Estimates for ideal, clean interfaces

Crystal & Theory & Remark & Result \\
\hline
NiSb(10$\bar{1}$0) grown on AuZn(100) & estimated r2SCAN+rVV10 & - & ideal work of separation (W$_{sep}$) 1.72 J m-2 \\
ZrH$_{2}$(101) grown on MgO(100) & estimated r2SCAN+rVV10 & this method failed a lab check: work of separation & ideal work of separation (W$_{sep}$) 0.98 J m-2 \\
W$_{2}$B(001) grown on ZrW$_{2}$(100) & estimated r2SCAN+rVV10 & - & ideal work of separation (W$_{sep}$) 6.41 J m-2 \\
Pb$_{2}$ZrTiO$_{6}$(110) [perovskite (100)] grown on Cu$_{3}$TaSe$_{4}$(100) & estimated r2SCAN+rVV10 & - & ideal work of separation (W$_{sep}$) 0.93 J m-2 \\
P-6m2 WC(11-20) on P4/mmm NbRu(101) & estimated r2SCAN+rVV10 & - & ideal work of separation (W$_{sep}$) 5.01 J m-2 \\
Re(0001) grown on MgB$_{2}$(10$\bar{1}$0) & estimated r2SCAN+rVV10 & - & ideal work of separation (W$_{sep}$) 5.06 J m-2 \\
P6/mmm TiB2(10-11) on I4/mcm CoSn2(101) & estimated r2SCAN+rVV10 & - & ideal work of separation (W$_{sep}$) 2.21 J m-2 \\
LaRh$_{2}$(111) grown on CdTe(100) & estimated r2SCAN+rVV10 & this method failed a lab check: work of separation & ideal work of separation (W$_{sep}$) 1.97 J m-2 \\
Zr$_{5}$Ge$_{3}$(10$\bar{1}$0) grown on AlB2-type YSi$_{2}$(10$\bar{1}$0) & estimated r2SCAN+rVV10 & - & ideal work of separation (W$_{sep}$) 3.21 J m-2 \\
P-31c Ti6O(0001) on P3112 V6C5(0001) & estimated r2SCAN+rVV10 & - & ideal work of separation (W$_{sep}$) 6.57 J m-2 \\
Hf(0001)/PbWO$_{4}$(001) (scheelite type) interface & estimated r2SCAN+rVV10 & this method failed a lab check: a work of adhesion's change between two substrates & separation work 2.6 J m-2 \\
P-62m Pd2Ge(10-10) on P42/nmc ZrO2(100) & estimated r2SCAN+rVV10 & this method failed a lab check: work of separation & ideal work of separation (W$_{sep}$) 1.21 J m-2 \\
Y$_{2}$C(10$\bar{1}$4) grown on NaN$_{3}$(01$\bar{1}$2) & estimated r2SCAN+rVV10 & this method failed a lab check: work of separation & ideal work of separation (W$_{sep}$) 0.88 J m-2 \\
ZrC(100) grown on MnSb(10$\bar{1}$1) & estimated r2SCAN+rVV10 & - & ideal work of separation (W$_{sep}$) 1.86 J m-2 \\
Ni(111) grown on Na$_{3}$P(10$\bar{1}$0) & estimated r2SCAN+rVV10 & this method failed a lab check: work of separation & ideal work of separation (W$_{sep}$) 1.32 J m-2 \\
P21/c Ag2SiS3(001) on I4/mmm Na4OI2(001) & estimated r2SCAN+rVV10 & - & ideal work of separation (W$_{sep}$) 0.41 J m-2 \\
Rh$_{2}$P(110) grown on Be(10$\bar{1}$1) & estimated r2SCAN+rVV10 & - & ideal work of separation (W$_{sep}$) 3.5 J m-2 \\
Ti$_{3}$AlC$_{2}$(0001) grown on ZrRh$_{3}$(100) & estimated r2SCAN+rVV10 & - & ideal work of separation (W$_{sep}$) 5.65 J m-2 \\
CuInS$_{2}$(101) grown on InGaP$_{2}$(100) [zincblende (110)] & estimated r2SCAN+rVV10 & - & ideal work of separation (W$_{sep}$) 0.84 J m-2 \\
Sr$_{2}$GeSe$_{4}$(100) grown on Lu$_{2}$Sn$_{2}$O$_{7}$(110) & estimated r2SCAN+rVV10 & - & ideal work of separation (W$_{sep}$) 1.01 J m-2 \\
La$_{2}$O$_{2}$Te(103) grown on RbHgF$_{3}$(110) & estimated r2SCAN+rVV10 & - & ideal work of separation (W$_{sep}$) 1.35 J m-2 \\
Zn(0001) on SnO2(100) (rutile structure) & estimated r2SCAN+rVV10 & this method failed a lab check: a work of adhesion's change between two substrates & separation work 0.85 J m-2 \\
ScRh$_{3}$(111) grown on Mo$_{5}$Si$_{3}$(110) & estimated r2SCAN+rVV10 & - & ideal work of separation (W$_{sep}$) 4.66 J m-2 \\
Th(100) grown on HoTl(100) & estimated r2SCAN+rVV10 & - & ideal work of separation (W$_{sep}$) 2.35 J m-2 \\